# Properties predicted by machine learning

cubic KCl(100) deposited on cubic TiN(100) by ML-r2SCAN+rVV10 (remark: this method failed a lab check) → work of separation 0.39 J/m²
L21 Co₂FeSi(111) deposited on hexagonal Al₅C₃N(0001) by ML-r2SCAN+rVV10 (remark: this method failed a lab check) → work of separation 2.25 J/m²
cubic AgBr(100) deposited on cubic BAs(110) by ML-r2SCAN+rVV10 (remark: this method failed a lab check) → work of separation 0.65 J/m²
β-KBiS₂(11-20) deposited on trigonal HfS₂(0001), lattice match 2 by ML-r2SCAN+rVV10 (remark: this method failed a lab check) → work of separation 0.28 J/m²
tetragonal AgGaSe₂(101) deposited on monoclinic CuAl(11-2) by ML-r2SCAN+rVV10 (remark: this method failed a lab check) → work of separation 1.38 J/m²
P4/nmm LaOCl(001) on I222 Ag2BaSnSe4(100) by ML-r2SCAN+rVV10 (remark: this method failed a lab check) → work of separation 0.25 J/m²
zinc-blende BeTe(111)B deposited on orthorhombic SiS₂(100) by ML-r2SCAN+rVV10 (remark: this method failed a lab check) → work of separation 0.31 J/m²
rhombohedral Sr₃P₂O₈(0001) deposited on tetragonal AgAlSe₂(110), lattice match 2 by ML-r2SCAN+rVV10 (remark: this method failed a lab check) → work of separation 0.36 J/m²
tetragonal BaMoO₄(001) deposited on tetragonal TiGa₃(001) by ML-r2SCAN+rVV10 (remark: this method failed a lab check) → work of separation 1.31 J/m²
P63mc CdBr2(0001) on P63mc ZnO(10-10) by ML-r2SCAN+rVV10 (remark: this method failed a lab check) → work of separation 0.36 J/m²
Pnnm Ti2Se(100) on P-3m1 HfS2(0001) by ML-r2SCAN+rVV10 (remark: this method failed a lab check) → work of separation 1.42 J/m²
rhombohedral CuRhO₂(10-14) deposited on orthorhombic YCuS₂(100), lattice match 2 by ML-r2SCAN+rVV10 (remark: this method failed a lab check) → work of separation 1.60 J/m²
cubic NaBr(110) deposited on cubic Rb₂Se(111) by ML-r2SCAN+rVV10 (remark: this method failed a lab check) → work of separation 0.25 J/m²
cubic AlSb(110) deposited on rhombohedral NaYS₂(10-14), lattice match 2 by ML-r2SCAN+rVV10 (remark: this method failed a lab check) → work of separation 0.38 J/m²
tetragonal Hf₃Si₂(110) deposited on hexagonal MgB₂(10-11) by ML-r2SCAN+rVV10 (remark: this method failed a lab check) → work of separation 3.42 J/m²
hexagonal WN(0001) deposited on SiO₂(110) (I-42d) by ML-r2SCAN+rVV10 (remark: this method failed a lab check) → work of separation 2.57 J/m²
cubic ScAl₃(110) deposited on cubic Bi₂Sn₂O₇(110) by ML-r2SCAN+rVV10 (remark: this method failed a lab check) → work of separation 2.37 J/m²
cubic ZrC(100) deposited on perovskite GdGaO₃(001) by ML-r2SCAN+rVV10 (remark: this method failed a lab check) → work of separation 1.51 J/m²
tetragonal FeNi(101) deposited on orthorhombic ScGe₂(010) by ML-r2SCAN+rVV10 (remark: this method failed a lab check) → work of separation 3.72 J/m²
tetragonal CuGaSe₂(110) deposited on rhombohedral AlF₃(0001) by ML-r2SCAN+rVV10 (remark: this method failed a lab check) → work of separation 0.60 J/m²
hexagonal K₃Bi(0001) deposited on cubic BP(110) by ML-r2SCAN+rVV10 (remark: this method failed a lab check) → work of separation 0.55 J/m²
cubic ZrRu(111) deposited on spinel Mg₂GeO₄(110) by ML-r2SCAN+rVV10 (remark: this method failed a lab check) → work of separation 3.12 J/m²
cubic SiC₂N₄(100) deposited on tetragonal Cu₂CdSnS₄(001) by ML-r2SCAN+rVV10 (remark: this method failed a lab check) → work of separation 0.51 J/m²
CuAl2-type FeSn₂(110) deposited on Hf₂C(001) (I4/mcm) by ML-r2SCAN+rVV10 (remark: this method failed a lab check) → work of separation 3.14 J/m²
R-3c InF3(01-12) on P42/nmc HfO2(001), fit 2 by ML-r2SCAN+rVV10 (remark: this method failed a lab check) → work of separation 1.53 J/m²
trigonal Nd₂O₂Se(01-11) deposited on orthorhombic Co₂Si(001) by ML-r2SCAN+rVV10 (remark: this method failed a lab check) → work of separation 1.37 J/m²
I41/a ZrGeO4(112) on Fd-3m TiW(100) [bcc (100)] by ML-r2SCAN+rVV10 (remark: this method failed a lab check) → work of separation 3.46 J/m²
hexagonal LaGa₂(0001) deposited on fcc Cu(110) by ML-r2SCAN+rVV10 (remark: this method failed a lab check) → work of separation 2.86 J/m²
F-43m AgI(110) on P63mc ZnS(0001)A [4H polytype] by ML-r2SCAN+rVV10 (remark: this method failed a lab check) → work of separation 0.49 J/m²
cubic La₂O₃(110) deposited on cubic BeS(110) by ML-r2SCAN+rVV10 (remark: this method failed a lab check) → work of separation 1.38 J/m²
MAX-phase Zr₂InN(0001) deposited on cubic CuI(110) by ML-r2SCAN+rVV10 (remark: this method failed a lab check) → work of separation 2.02 J/m²
orthorhombic SrCaGe(100) deposited on cubic Cu₃NbSe₄(100) by ML-r2SCAN+rVV10 (remark: this method failed a lab check) → work of separation 1.31 J/m²